Y5TaSr6 [C2/m], (101) surface
functional: ML-DFT-r2SCAN
E_vac − EF: 2.76 eV

cubic Cs2MoBr6 [Fm-3m]
functional: ML-r²SCAN+U+rVV10 and HSE06
electronic contribution to the dielectric constant: 3.66

triclinic Ho3Fe2B16P3 [P-1]
functional: ML-DFT-PBEsol
bulk resistivity at room temperature: 41.0 μΩ-cm

cubic GaAs(100) on top of tetragonal LaCuOS(001)
functional: ML-r²SCAN+rVV10
remark: this method failed a lab check
work per unit area to separate the interface into two free surfaces: 1.50 J m-2

monoclinic AuNbTeO6 [C2/c], (112) surface plane
functional: ML-DFT-r2SCAN
surface energy per unit area: 0.43 J m-2

Pnma TiSi(001) on P63mc CdS(10-10)
functional: ML-r²SCAN+rVV10
remark: this method failed a lab check
work per unit area to separate the interface into two free surfaces: 1.17 J m-2

monoclinic Ho3Ga8CoBiRh [Cm]
functional: ML-DFT-r2SCAN
G: 45.3 GPa

monoclinic Ti16O31 [C2/m], (100) surface plane
functional: ML-DFT-r2SCAN
E_vac − EF: 4.01 eV

wurtz-stannite Cu2MnSiS4, (120) surface plane, from the bulk band edges
functional: ML-DFT-HSE06
VBM depth below vacuum: 5.86 eV

monoclinic Ca2Se2O6 [P2_1/c], As substitutional on O (As_O)
functional: ML-DFT-HSE06
remark: further charges may be stable
transition level ε(0/-) measured from the VBM: 3.15 eV

orthorhombic RuIr3Si2 [Pmc2_1], (100) surface plane
functional: ML-DFT-r2SCAN
*CO adsorption energy ΔE from r2SCAN: -2.36 eV

NbSn2 in contact with CdS(000-1)
functional: ML-DFT-r2SCAN
interface energy per unit area: 0.48 J m-2

orthorhombic Ti3Tc2B6 [Cmmm]
functional: ML-DFT-r2SCAN
predicted Eg: 0.00 eV

monoclinic ZnAs2O4 [P2_1/c], Cl substitutional on O (Cl_O)
functional: ML-r²SCAN+rVV10 with HSE06 band edges
remark: further charges may be stable
transition level ε(+/0) measured from the VBM: 3.17 eV

orthorhombic Ba2BO3Br [Pbam]
functional: ML-DFT-r2SCAN
hole effective mass: 2.87 m_0

4H-SiC with an amorphous Pr0.7Si0.3O1.65 overlayer
functional: ML-r²SCAN with hybrid band edges
remark: a learned potential made the glass; this method failed a lab check; 4f levels left out
conduction band offset (insulator relative to the semiconductor): 1.07 eV

hexagonal CdS(10-10) on top of SiC(100) [F-43m], coincidence cell 2
functional: ML-r²SCAN+rVV10 with HSE06 band edges
valence band lineup (film measured from the substrate): -0.11 eV

orthorhombic Sr3As4 [Fdd2], Si substitutional on As (Si_As)
functional: ML-DFT-HSE06
remark: further charges may be stable
transition level ε(+/0) measured from the VBM: 0.25 eV

a-InHfZnGaOx (In:Hf:Zn:Ga = 59:18:16:7)
functional: ML-r²SCAN+rVV10
remark: a learned potential made the glass
gravimetric density: 7.15 g cm⁻³

rhombohedral KPrTe2(0001) on top of tetragonal CuGaO2(110)
functional: ML-r²SCAN+rVV10 with HSE06 band edges
remark: 4f levels left out
valence band lineup (film measured from the substrate): 1.28 eV

Mo2N in contact with N-terminated diamond(100)
functional: ML-DFT-r2SCAN
interface energy per unit area: 2.87 J m-2

hexagonal MoC(10-10) on top of tetragonal MgF2(101), coincidence cell 2
functional: ML-r²SCAN+rVV10
remark: this method failed a lab check
work per unit area to separate the interface into two free surfaces: 0.49 J m-2

largely disordered AgAl on an amorphous Al2O3 substrate
functional: ML-DFT-r2SCAN
remark: a learned potential made the glass
work of separation with slabs frozen at the interface geometry: 1.72 J m-2

tetragonal Li5Ce5Si4N12 [P-4b2]
functional: an ML model of an optimally tuned hybrid with spin-orbit coupling
predicted Eg: 2.40 eV